Estimates, from a fitted model

Columns: ML-estimated static dielectric constant; ML-estimated band gap [electron-volts]; ML-estimated bulk modulus [GPa]; ML-estimated characteristic Debye temperature [K]
NbSrNaO4: 14.1 4.6 78 406
Dy3YSr4O10: 18.0 5.3 110 394
Ti0.9Hf0.1O2: 51 3.2 191 648
SrH8S4Br2 (P21/c): 6.8 4.2 13.0 192
IrMnNd2O6: 18.8 0.56 163 352
Hg2Mg2H2Se2O11: 8.6 3.6 61 296
LiDySiO4: 9.5 7.1 122 512
CaTiB2O6: 13.6 4.0 120 635